Machine-learning estimates, not calculations

[estimated r²SCAN+rVV10] Fm-3m ZrB12(100) on P4/mbm Hf3Ge2(100): interfacial work of separation = 4.48 J m-2
[estimated r²SCAN+rVV10] trinickel silicide (100) deposited on silicon(100) (remark: this method failed a lab check: work of separation): interfacial work of separation = 3.89 J m-2